Predictions of a model fitted to DFT for known or invented materials (not calculations).

Crystal & Space group & Functional & Estimated direct gap E$_{g}$^dir [eV] \\
\hline
Zn$_{3}$ZrO$_{5}$ (zinc zirconium oxide) & No. 4 & ML-r²SCAN & 2.39 \\